Machine-learning estimates for known or invented materials (not first-principles results)

## Ge-doped ZrO$_2$ glass (15 cation % Ge)
ML-r²SCAN+rVV10 results
remark: a learned potential made the glass
Young's modulus of elasticity: 130 GPa

## silicon lead zinc oxide glass (Pb/(Si+Pb+Zn) = 0.2, Zn/(Si+Pb+Zn) = 0.1)
ML-r²SCAN+rVV10 results
remark: a learned potential made the glass
Young's modulus of elasticity: 51.4 GPa